Estimates for ideal, clean interfaces

surrogate r2SCAN+rVV10 gives the CaAg(111)/tetragonal PbTiO₃(210) interface (remark: this method failed a lab check: work of separation) a work of interfacial separation of 1.77 J/m².
surrogate r2SCAN+rVV10 predicts that Fm-3m Fe3Al(110) on Pa-3 PtAs2(110) (remark: this method failed a lab check: work of separation) has a work of interfacial separation of 3.22 J/m².
surrogate r2SCAN+rVV10 gives the Ti₃AlN(110)/Ge(100) interface (remark: this method failed a lab check: work of separation) a work of interfacial separation of 4.18 J/m².
surrogate r2SCAN+rVV10 gives the β-MoTe₂(001)/Sn(110) interface a work of interfacial separation of 0.45 J/m².